| Crystal | Functional | Remark | Effective workfunction Φ_eff [eV] |
|---|---|---|---|
| AgAl deposited on a-HfO2, with 7 O/nm² at the interface | ML-r2SCAN | a learned potential made the glass; this method failed a lab check | 3.90 |
| In3Re on amorphous HfO2 with 7 O/nm² between them | ML-r2SCAN | a learned potential made the glass; this method failed a lab check | 4.57 |
| crystalline Ti3OsN4 deposited on a-ZrO2, with 4.5 O/nm² at the interface | ML-r2SCAN | a learned potential made the glass; this method failed a lab check | 4.75 |
| Nb3Cu on amorphous SiO2 | ML-r2SCAN | a learned potential made the glass; this method failed a lab check | 4.00 |
| crystalline Ta3V on amorphous HfO2 with 7 O/nm² between them | ML-r2SCAN | a learned potential made the glass; this method failed a lab check | 4.05 |
| crystalline ZrTiN2 on amorphous HfSiO4 with 7 O/nm² between them | ML-r2SCAN | a learned potential made the glass; this method failed a lab check | 5.13 |
| crystalline NbW deposited on a-SiO2 | ML-r2SCAN | a learned potential made the glass; this method failed a lab check | 4.09 |
| SrTi deposited on a-ZrO2, with 4.5 O/nm² at the interface | ML-r2SCAN | a learned potential made the glass; this method failed a lab check | 3.49 |
| Ca3Re deposited on a-SiO2 | ML-r2SCAN | a learned potential made the glass; this method failed a lab check | 2.96 |
| Ti3Al deposited on a-HfSiO4 | ML-r2SCAN | a learned potential made the glass; this method failed a lab check | 3.94 |
| RuRe deposited on a-SiO2 | ML-r2SCAN | a learned potential made the glass; this method failed a lab check | 4.28 |
| IrV deposited on a-HfO2, with 2 O/nm² at the interface | ML-r2SCAN | a learned potential made the glass; this method failed a lab check | 4.39 |